(Si0.81Te0.19)O2 glass by ML-r2SCAN with HSE06's shift (remark: a learned potential made the glass; this method failed a lab check) => estimated Tauc optical gap 4.48 eV
Si17.3B14.1Y7.8O47.4N13.4 glass by ML-r2SCAN with HSE06's shift (remark: a learned potential made the glass; this method failed a lab check) => estimated Tauc optical gap 5.29 eV
Si26.4Al10.2Ba2.8O40N20.6 glass by ML-r2SCAN with HSE06's shift (remark: a learned potential made the glass; this method failed a lab check) => estimated Tauc optical gap 5.35 eV
niobium tungsten aluminum oxide glass (Nb0.58W0.26Al0.16O2.47) by ML-r2SCAN with HSE06's shift (remark: a learned potential made the glass; this method failed a lab check) => estimated Tauc optical gap 4.12 eV
(Ta0.85Nb0.15)2O5 glass by ML-r2SCAN with HSE06's shift (remark: a learned potential made the glass; this method failed a lab check) => estimated Tauc optical gap 4.48 eV
Si27.3B9.6O51.1N12 glass by ML-r2SCAN with HSE06's shift (remark: a learned potential made the glass; this method failed a lab check) => estimated Tauc optical gap 5.84 eV
phosphorus bismuth oxide glass (P0.72Bi0.28O2.22) by ML-r2SCAN with HSE06's shift (remark: a learned potential made the glass; this method failed a lab check) => estimated Tauc optical gap 5.07 eV
silicon calcium sodium magnesium oxide glass (Si0.54Ca0.22Na0.14Mg0.1O1.47) by ML-r2SCAN with HSE06's shift (remark: a learned potential made the glass; this method failed a lab check) => estimated Tauc optical gap 6.14 eV
Si21.8La18.5O36.4N23.3 glass by ML-r2SCAN with HSE06's shift (remark: a learned potential made the glass; this method failed a lab check) => estimated Tauc optical gap 4.18 eV
amorphous Hf91La9 oxynitride with 66% N by ML-r2SCAN with HSE06's shift (remark: a learned potential made the glass; this method failed a lab check) => estimated Tauc optical gap 2.97 eV
boron tin oxide glass (B0.63Sn0.37O1.685) by ML-r2SCAN with HSE06's shift (remark: a learned potential made the glass; this method failed a lab check) => estimated Tauc optical gap 3.99 eV
calcium tantalum yttrium scandium oxide glass (Ca0.48Ta0.3Y0.14Sc0.08O1.56) by ML-r2SCAN with HSE06's shift (remark: a learned potential made the glass; this method failed a lab check) => estimated Tauc optical gap 5.18 eV